Machine-learning estimates, not calculations

crystal; functional; remark; work of separation [J/m²]
P63/mmc Ti2InN(0001) on Pm-3m ZrRh3(100); surrogate r2SCAN+rVV10; -; 5.82
V3Si(110) (Pm-3n) deposited on NbB2(0001) (P6/mmm); surrogate r2SCAN+rVV10; -; 6.28
SnO(001) (P4/nmm) deposited on SrAl4O7(110) (C2/c); surrogate r2SCAN+rVV10; -; 0.56
Pm-3m FeNi3(111) on I4/mmm TiGa3(101); surrogate r2SCAN+rVV10; -; 3.63
Mo2C(010) (Pbcn) deposited on Co2B(110) (I4/mcm); surrogate r2SCAN+rVV10; -; 5.23
OsSb2(101) (Pnnm) deposited on HgCdTe2(001) (P-4m2) [zincblende (100)]; surrogate r2SCAN+rVV10; -; 0.92
Pm-3m CuAu3(100) on Pnma ZrPtGe(100); surrogate r2SCAN+rVV10; -; 3.91
P63/mmc Be(0001) on P63/m Si3N4(0001); surrogate r2SCAN+rVV10; this method failed a lab check: work of separation; 2.27
YCu5(10-10) (P6/mmm) deposited on TaIr3(111) (Pm-3m); surrogate r2SCAN+rVV10; -; 3.91
CuI(110) (F-43m) deposited on Sr2NBr(10-14) (R-3m); surrogate r2SCAN+rVV10; -; 0.64
Ru2Si(001) (Pnma) deposited on LaAlO3(01-12) (R-3c); surrogate r2SCAN+rVV10; this method failed a lab check: work of separation; 1.45
Ag(111) (Fm-3m) deposited on TaGe2(0001) (P6_222); surrogate r2SCAN+rVV10; -; 2.23
Ta5Si3(101) (I4/mcm) deposited on Ta5Ge3(110) (I4/mcm); surrogate r2SCAN+rVV10; -; 4.89
film of Ce(001) on baddeleyite-structured ZrO2(001); surrogate r2SCAN+rVV10; this method failed a lab check: a work of adhesion's change between two substrates; 2.09
P63/mmc Tl(10-10) on R32 Ni3S2(01-12); surrogate r2SCAN+rVV10; -; 1.67
TiAl3(112) (I4/mmm) deposited on Rb2Se(111) (Fm-3m); surrogate r2SCAN+rVV10; this method failed a lab check: work of separation; 0.39
Pnnm CrB4(101) on Ibam SiS2(010); surrogate r2SCAN+rVV10; this method failed a lab check: work of separation; 0.66
TiB(001) (Pnma) deposited on HoRh(100) (Pm-3m); surrogate r2SCAN+rVV10; -; 4.83
TiAl(101) on MoN-ended MoN(11−20) (δ-MoN structure); surrogate r2SCAN+rVV10; this method has passed no lab check, and failed one on pairs that react; 4.23
CaH2(100) (Pnma) deposited on Ca2GeO4(100) (Pnma); surrogate r2SCAN+rVV10; -; 0.75
I4/mmm TiAl3(101) on P-31m BaSb2O6(11-20); surrogate r2SCAN+rVV10; this method failed a lab check: work of separation; 3.33
WP2(010) (Cmc2_1) deposited on NaF(100) (Fm-3m); surrogate r2SCAN+rVV10; this method failed a lab check: work of separation; 0.25
C2/c Ta6S(100) on P2/c ScNbO4(110); surrogate r2SCAN+rVV10; this method failed a lab check: work of separation; 2.06
Zr5Te6(11-20) (P-3m1) deposited on Ta2Se3(10-1) (P2_1/m); surrogate r2SCAN+rVV10; -; 0.85
film of Ir(111) on Nb2O5(100); surrogate r2SCAN+rVV10; this method failed a lab check: a work of adhesion's change between two substrates; 1.26
Mg(0001) on Pb-ended PbTiO3(100) (tetragonal perovskite structure); surrogate r2SCAN+rVV10; this method failed a lab check: a work of adhesion's change between two substrates; 0.65
film of Hf(0001) on C49-structured TiSi2(111); surrogate r2SCAN+rVV10; this method has passed no lab check, and failed one on pairs that react; 3.79
Pnma Nb2C(100) on Pm-3m TiRe(111); surrogate r2SCAN+rVV10; -; 5.13
Fm-3m LaMg3(100) on Pm-3m ThRh3(110); surrogate r2SCAN+rVV10; -; 3.77
film of Zr(0001) on YTaO4(−111); surrogate r2SCAN+rVV10; this method failed a lab check: a work of adhesion's change between two substrates; 2
YSi2(10-11) (P6/mmm) deposited on Zr(10-10) (P6_3/mmc); surrogate r2SCAN+rVV10; -; 3.25
film of Ag(001) on NiSi(011); surrogate r2SCAN+rVV10; this method has passed no lab check, and failed one on pairs that react; 2.21